{"formula": "Ga3CoNi3As2", "sg": "Imm2, No. 44", "xc": "ML-DFT (r2SCAN)", "P(E_F) [%]": -1}